1. Sc13Ni2 (P-1, No. 2): ML-r2SCAN K_0 60 GPa
2. Ca3Cu7Ag2 (R-3m), Ca and Ag on each other's sites, charge: 0: ML-r2SCAN swap energy ΔE_swap for two nearby atoms 1.4 eV
3. Cs2Co2PaO6 (P21/m, No. 11), Pa–Cs antisite pair, charge: 0: ML-r2SCAN swap energy ΔE_swap for two nearby atoms 3.9 eV
4. ThTi7N8 (Fm-3m, No. 225), (110) face: an ML model of the study of adsorption in HSE06 (starting from r2SCAN's structures) E_ads of HCOO (HSE06) -3.2 eV
5. Cd2C2S6 (C2/m, No. 12): ML-r2SCAN and r2SCAN+rVV10 electronic part of the relative permittivity (ε_el) 5.4
6. Ba2Na4Sn2CS7 (Imm2, No. 44), (001) face, from the bulk band edges: ML-HSE06 VBM depth below vacuum 4.5 eV
7. In0.375Al0.125Ga0.5P/In0.8125Al0.0625Ga0.125As0.5P0.5 on GaSb(001): ML-HSE06 with spin–orbit coupling (remark: this method failed a lab check) conduction band offset of In0.8125Al0.0625Ga0.125As0.5P0.5 with respect to In0.375Al0.125Ga0.5P -0.3 eV
8. zirconium titanate (ZrTiO4) (P2/c, No. 13), Mg_{Ti}: ML-r2SCAN with HSE06 band edges (remark: further charges may be stable) ε(+/0) − E_v 0.9 eV
9. Al8Te3C4S (Pna21), C vacancy, in the growth that favours it most: ML-r2SCAN with HSE06 band edges (remark: further charges may be stable) energy of defect formation with the Fermi level at the gap centre 2.0 eV
10. KPtP (P213, No. 198), (110) face: ML-r2SCAN hydrogen adsorption energy calculated with the r²SCAN functional -0.4 eV
11. gallium antimonide/GaAs1−xSbx (x = 0.4375) heterojunction (substrate: Al0.75Ga0.25Sb(001)): ML-HSE06 with spin–orbit coupling (remark: this method failed a lab check) valence band offset of GaSb with respect to GaAs0.5625Sb0.4375 0.1 eV
12. Cu2SiO4 (I-42m, No. 121): ML-HSE06 predicted energy band gap 3.5 eV
13. Sr8AlV3O16 (C2/m, No. 12), (40-1) face, from the bulk band edges: ML-HSE06 VBM depth below vacuum 4.2 eV
14. niobium nitride (10-10) [P-6m2] on chromium nitride (100) [Fm-3m]: ML-r2SCAN+rVV10 with HSE06 band edges (remark: this method failed a lab check) Φ_Bn 0.7 eV
15. silver niobate/lanthanum gallate heterojunction (substrate: BaTi0.25Ge0.75O3(001)): an ML model of a dielectric-dependent hybrid with spin–orbit coupling (remark: this method failed a lab check) conduction band offset of LaGaO3 with respect to AgNbO3 2.5 eV
16. CaMgTi2Si4O14 (Pm, No. 6): ML-r2SCAN (remark: without LO-TO splitting) maximum zone-center phonon frequency (no LO-TO splitting) 1131 cm⁻¹